Neural-network predictions for possibly hypothetical materials (not calculations).

crystal; space group; case; functional; remark; result
P2SeSnZn2; I-4m2; temperature: 300; ML-r2SCAN+rVV10; -; Tr(κL)/3 of the isotopically pure material at room temperature (BTE, r2SCAN functional) 25 W/m-K
amorphous Zr0.48Hf0.35Nb0.17Ox; -; -; ML-r2SCAN with HSE06's shift; "a learned potential made the glass; this method failed a lab check"; estimated optical band gap Eg from the Tauc plot 4.5 eV